Sr3In2P4 (space group Pnnm), vanadium replacing indium / ML-hybrid DFT (HSE06) (remark: further charges may be stable) / transition level above valence band (0/-1): 1.23 eV